Estimates, from a fitted model

Each compound, then its ML-estimated Debye temperature θ_D [K]
Fe2Sb3P3S5, 298
LaSi2O2, 432
hexagonal Ti2Sb (P63/mmc, hexagonal), 264
Pd4Al43Eu6, 369
Pd34Fe19Cu9Cr19Co19, 342
Mg2Na2BaGe2, 270